Surrogate-model predictions

We ran ML-predicted r²SCAN+rVV10 on I4₁/amd YSi₂(001) covered by Pbcn FeAl₃Si₂(001) and found that its work per unit area to separate the interface into two free surfaces is 2.38 J/m^2.
When R3̄m RbPrSe₂(0001) covered by Im3̄m Cr(111) is calculated with ML-predicted r²SCAN+rVV10 (remark: this method failed a lab check: work of separation), the work per unit area to separate the interface into two free surfaces is 0.45 J/m^2.
When Ni(001) in contact with Ga₂O₃(100) (β-gallia structure) is calculated with ML-predicted r²SCAN+rVV10 (remark: this method failed a lab check: a work of adhesion's change between two substrates), the reversible work per unit area to separate the interface into two free surfaces is 1.24 J/m^2.
We ran ML-predicted r²SCAN+rVV10 on P6/mmm CoSn(20-21) on P4/mmm FePd(001) and found that its work per unit area to separate the interface into two free surfaces is 3.6 J/m^2.
We ran ML-predicted r²SCAN+rVV10 on R3̄m NaTmS₂(101̄4) covered by F4̄3m InSb(110) and found that its work per unit area to separate the interface into two free surfaces is 0.47 J/m^2.
We ran ML-predicted r²SCAN+rVV10 on C2/m CuAl(112̄) covered by Pm3̄m TiTc(100) and found that its work per unit area to separate the interface into two free surfaces is 4.19 J/m^2.
We ran ML-predicted r²SCAN+rVV10 on Fm-3m YB12(111) on Pm-3m Cu3Au(111) and found that its work per unit area to separate the interface into two free surfaces is 3.76 J/m^2.
We ran ML-predicted r²SCAN+rVV10 on Cmcm BaCu4S3(010) on Fm-3m CeO2(111) and found that its work per unit area to separate the interface into two free surfaces is 0.62 J/m^2.
When P6₃mc MgTe(101̄0) covered by P6/mmm BaAg₅(101̄0) is calculated with ML-predicted r²SCAN+rVV10 (remark: this method failed a lab check: work of separation), the work per unit area to separate the interface into two free surfaces is 1 J/m^2.
When Pt(111) on Sr2TiO4(001) (K2NiF4 structure) is calculated with ML-predicted r²SCAN+rVV10 (remark: this method failed a lab check: a work of adhesion's change between two substrates), the reversible work per unit area to separate the interface into two free surfaces is 1.18 J/m^2.
We ran ML-predicted r²SCAN+rVV10 on La(001) in contact with ThO₂(110) (fluorite structure) (remark: this method failed a lab check: a work of adhesion's change between two substrates) and found that its reversible work per unit area to separate the interface into two free surfaces is 1.5 J/m^2.
We ran ML-predicted r²SCAN+rVV10 on P6/mmm YB₂(101̄1) covered by P4/mmm FePt(001) and found that its work per unit area to separate the interface into two free surfaces is 3.39 J/m^2.
When I4̄ Ti₃Ge(101) covered by I4₁md NbP(101) is calculated with ML-predicted r²SCAN+rVV10, the work per unit area to separate the interface into two free surfaces is 3.89 J/m^2.
We ran ML-predicted r²SCAN+rVV10 on Pmmn Cu₃Sn(100) covered by P4₂/mnm MoO₂(100) and found that its work per unit area to separate the interface into two free surfaces is 1 J/m^2.
When P2₁/m ZrS₃(001) covered by Pm3̄n Mo₃Ga(110) is calculated with ML-predicted r²SCAN+rVV10 (remark: this method failed a lab check: work of separation), the work per unit area to separate the interface into two free surfaces is 2.28 J/m^2.
When F4̄3m BAs(111)A covered by I4₁md NbAs(001) is calculated with ML-predicted r²SCAN+rVV10 (remark: this method failed a lab check: work of separation), the work per unit area to separate the interface into two free surfaces is 3.54 J/m^2.
When I4/mmm Sr₄P₂O(110) covered by Cmcm Pd₃Te₂(110) is calculated with ML-predicted r²SCAN+rVV10 (remark: this method failed a lab check: work of separation), the work per unit area to separate the interface into two free surfaces is 0.99 J/m^2.
When I4₁/amd LuPO₄(100) covered by I4/mmm Bi₂O₂Te(101) is calculated with ML-predicted r²SCAN+rVV10, the work per unit area to separate the interface into two free surfaces is 0.45 J/m^2.
When P3̄m1 MgBr₂(0001) covered by Im3̄m Fe(110) is calculated with ML-predicted r²SCAN+rVV10 (remark: this method failed a lab check: work of separation), the work per unit area to separate the interface into two free surfaces is 0.22 J/m^2.
We ran ML-predicted r²SCAN+rVV10 on Pmc2₁ AlInN₂(100) [wurtzite (11-20)] covered by I4̄2d ZnGeP₂(101) and found that its work per unit area to separate the interface into two free surfaces is 1.28 J/m^2.
When R3̄m Sb(011̄5) covered by Fm3̄m NbC(100) is calculated with ML-predicted r²SCAN+rVV10, the work per unit area to separate the interface into two free surfaces is 0.67 J/m^2.
When P4/mmm BaNb4O6(001) on R-3m Ti8C5(01-12) is calculated with ML-predicted r²SCAN+rVV10, the work per unit area to separate the interface into two free surfaces is 3.49 J/m^2.
We ran ML-predicted r²SCAN+rVV10 on I41/amd YSi2(101) on P63/mmc Pm(0001) and found that its work per unit area to separate the interface into two free surfaces is 2.55 J/m^2.
We ran ML-predicted r²SCAN+rVV10 on Fm-3m YH2(110) on I4/mmm TaNi2(001) and found that its work per unit area to separate the interface into two free surfaces is 2.54 J/m^2.
When Pbca ZnSb(010) covered by P4/nmm AgLaOS(001) is calculated with ML-predicted r²SCAN+rVV10, the work per unit area to separate the interface into two free surfaces is 1.02 J/m^2.
We ran ML-predicted r²SCAN+rVV10 on Fd3̄m La₂Hf₂O₇(110) covered by Pnnm FeAs₂(010) and found that its work per unit area to separate the interface into two free surfaces is 0.49 J/m^2.
When P213 CoSi(111) on P63/mmc Ta2GaC(0001) is calculated with ML-predicted r²SCAN+rVV10, the work per unit area to separate the interface into two free surfaces is 5.25 J/m^2.
We ran ML-predicted r²SCAN+rVV10 on P4/mmm FePd(101) covered by Fm3̄m ScS(100) and found that its work per unit area to separate the interface into two free surfaces is 1.95 J/m^2.
When P6₃/mmc V₂AlC(0001) covered by P3̄m1 Ti₂O(101̄0) is calculated with ML-predicted r²SCAN+rVV10, the work per unit area to separate the interface into two free surfaces is 5.32 J/m^2.
When I4₁/amd YSi₂(101) covered by P3̄m1 NiTe₂(0001) is calculated with ML-predicted r²SCAN+rVV10, the work per unit area to separate the interface into two free surfaces is 1.16 J/m^2.
We ran ML-predicted r²SCAN+rVV10 on P4/mmm TiAlN₂(001) [rock salt (100)] covered by P4/mmm MnGa(001) and found that its work per unit area to separate the interface into two free surfaces is 2.48 J/m^2.
When F4̄3m SiGe(110) covered by R3̄m GaGeTe(0001) is calculated with ML-predicted r²SCAN+rVV10, the work per unit area to separate the interface into two free surfaces is 0.3 J/m^2.